Surrogate-model predictions

## zincblende indium monophosphide [F-43m, #216], P_In-Ga_In complex
ML-HSE06 results
binding energy (positive if they attract) (Ga_In(0) + P_In(0) → Ga_In–P_In(0)): 0.09 eV